crystal; space group; theory; E_form [eV atom⁻¹]
Ba3As2; I-42d, #122; ML-r2SCAN+rVV10; -1.34